| crystal | symmetry | theory | vibrational zero-point energy [meV/atom] |
|---|---|---|---|
| tetragonal Sr<sub>4</sub>TiFe<sub>3</sub>Ru<sub>8</sub>O<sub>24</sub> | P4/nmm | ML-r²SCAN+U | 63.2 |
| BaSr2Ca2F10 | I4/mmm | ML-r2SCAN meta-GGA | 41.4 |
| orthorhombic Rb<sub>2</sub>KCoF<sub>6</sub> | Immm | ML-r²SCAN+U | 37.6 |
| rhombohedral PtO<sub>2</sub>Br<sub>2</sub> | R-3m | ML-r²SCAN+rVV10 | 51.2 |
| tetragonal FeCrSbO<sub>6</sub> | P4<sub>2</sub>nm | ML-r²SCAN+U | 74.6 |
| tetragonal Be<sub>2</sub>GeON<sub>2</sub> | I-4m2 | ML-r2SCAN meta-GGA | 105 |
| orthorhombic La<sub>6</sub>Sc<sub>2</sub>CuO<sub>16</sub> | P222<sub>1</sub> | ML-r2SCAN meta-GGA | 56.2 |
| tetragonal Sc<sub>6</sub>Mn<sub>3</sub>Zn<sub>3</sub>In<sub>5</sub>Se<sub>14</sub> | P4<sub>2</sub>/mcm | ML-r2SCAN meta-GGA | 24.5 |
| monoclinic TiIrTe<sub>4</sub> | P2/m | ML-r2SCAN meta-GGA | 23.6 |
| Ca2Mg3Ga6Te16 | I-4 | ML-r2SCAN meta-GGA | 23.0 |
| cubic PdSb<sub>3</sub> | Im-3 | ML-r2SCAN meta-GGA | 22.4 |
| tetragonal NaAs<sub>2</sub>CuSe<sub>4</sub> | I-4 | ML-r²SCAN+rVV10 | 25.6 |
| monoclinic FeAs<sub>4</sub> | C2/m | ML-r2SCAN meta-GGA | 38.8 |
| BaAlI5 | Pnma | ML-r2SCAN meta-GGA | 18.7 |
| monoclinic HfGeS<sub>4</sub> | C2/m | ML-r2SCAN meta-GGA | 40.1 |
| orthorhombic ordered Ge<sub>0.125</sub>Si<sub>0.875</sub>O<sub>2</sub> | Immm | ML-r2SCAN meta-GGA | 104 |
| CoO₆Sr₂Ta | No. 225 | ML-r²SCAN+U | 64.1 |
| stannite CuZn<sub>2</sub>InSe<sub>4</sub> | - | ML-r2SCAN meta-GGA | 26.8 |
| rhombohedral ScHf<sub>3</sub>F<sub>15</sub> | R-3c | ML-r2SCAN meta-GGA | 54.9 |
| tetragonal CaLa<sub>2</sub>Se<sub>2</sub>F<sub>4</sub> | I4/mmm | ML-r2SCAN meta-GGA | 35.4 |
| NiRh2O4 | I41md | ML-r²SCAN+U | 70.4 |
| rhombohedral LiYO<sub>2</sub> | R-3m | ML-r2SCAN meta-GGA | 58.3 |
| GaTaO4 | Pnc2 | ML-r2SCAN meta-GGA | 71.6 |
| orthorhombic AgGaTeS | I2<sub>1</sub>2<sub>1</sub>2<sub>1</sub> | ML-r2SCAN meta-GGA | 27.8 |